Formula  Symmetry  Functional  Polaron effective mass m<sub>p</sub>* (holes) [m0]
tetragonal ZnIn<sub>2</sub>GeN<sub>4</sub>  I-42m, No. 121  ML-r2SCAN  1.02
BaIBr  Pnma  ML-r²SCAN+rVV10 and r²SCAN  2.74
cubic Mg<sub>3</sub>AlSe<sub>6</sub>S  Pa-3, No. 205  ML-r2SCAN  1.81
Li2Ag4Te3  P21/c  ML-r2SCAN  0.50
orthorhombic BaAsS  Pnma, No. 62  ML-r2SCAN  1.35
triclinic La<sub>4</sub>AlSi<sub>6</sub>N<sub>9</sub>O<sub>10</sub>  P-1, No. 2  ML-r2SCAN  5.2
trigonal Li<sub>3</sub>GdAs<sub>2</sub>  P-3m1, No. 164  ML-r²SCAN+rVV10 and r²SCAN  0.360
monoclinic SrMg<sub>2</sub>Al<sub>2</sub>N<sub>4</sub>  Cm, No. 8  ML-r2SCAN  2.92